* amorphous Si₀.₇₇Sr₀.₂₃OxNy (N/(N+O) = 0.59): ML-r2SCAN+rVV10 (remark: a learned potential made the glass) density 3.27 g/cm^3